Q: What does ML-r2SCAN with hybrid band edges give for a Si0.6Ga0.4O1.8/silicon gate stack (remark: a learned potential made the glass; this method failed a lab check)?
A: The electron barrier is 1.29 eV.

Task: estimate the ML-r2SCAN with hybrid band edges result for a La0.6Ta0.4O2.1/4H-SiC gate stack (remark: a learned potential made the glass; this method failed a lab check).
Answer: electron barrier 0.46 eV

Task: estimate the ML-r2SCAN with hybrid band edges result for a Nb0.7Ge0.3O1.71N0.43/Ga2AsP gate stack (remark: a learned potential made the glass; this method failed a lab check).
Answer: electron barrier 0.14 eV

Task: estimate the ML-r2SCAN with hybrid band edges result for a Bi0.9Si0.1O1.55/In2AsP gate stack (remark: a learned potential made the glass; this method failed a lab check).
Answer: electron barrier 1.41 eV

Task: estimate the ML-r2SCAN with hybrid band edges result for amorphous Nd1O1.29N0.14 on 4H-SiC (remark: a learned potential made the glass; this method failed a lab check; 4f levels left out).
Answer: electron barrier -0.24 eV

Q: What does ML-r2SCAN with hybrid band edges give for a Sm0.6Hf0.4O1.7/gallium nitride gate stack (remark: a learned potential made the glass; this method failed a lab check; 4f levels left out)?
A: The electron barrier is 1.59 eV.

Q: What does ML-r2SCAN with hybrid band edges give for amorphous Al0.8Mg0.2O1.4 on 4H-SiC (remark: a learned potential made the glass; this method failed a lab check)?
A: The electron barrier is 0.84 eV.

Task: estimate the ML-r2SCAN with hybrid band edges, after melting in r2SCAN result for a Lu0.6Hf0.4O1.24N0.31/gallium arsenide gate stack (remark: this method failed a lab check).
Answer: electron barrier 1.73 eV